compound  space group  functional  estimated band gap [eV]
InSi₂₃  R-3m  ML-r2SCAN  0.00
MgGaBC₂  Ima2  ML-TASK  1.61